Estimates for ideal, clean interfaces

| Crystal | Theory | Remark | Work of interfacial separation [J m⁻²] |
|---|---|---|---|
| SrY₂O₄(001)/Sr₂Ta₂O₇(010) | ML-estimated r2SCAN+rVV10 | - | 0.88 |
| CoSn(0001)/CaAl₄O₇(100) | ML-estimated r2SCAN+rVV10 | this method failed a lab check: work of separation | 0.86 |
| Pnma TiSi(001) on P63/mmc La(0001) | ML-estimated r2SCAN+rVV10 | - | 2.69 |
| Pm-3n Nb3Ge(111) on Pm-3n W(111) | ML-estimated r2SCAN+rVV10 | - | 6.16 |
| Pnma Pt3Ge2(100) on Pm-3m HoTl(110) | ML-estimated r2SCAN+rVV10 | - | 3.32 |
| DyH₂(110)/TiGa₃(112) | ML-estimated r2SCAN+rVV10 | - | 1.83 |
| Nb₅Se₄(100)/KBr(100) | ML-estimated r2SCAN+rVV10 | this method failed a lab check: work of separation | 0.12 |
| ZnSiAs₂(100)/Rb₂PtC₂(101̄0) | ML-estimated r2SCAN+rVV10 | - | 0.31 |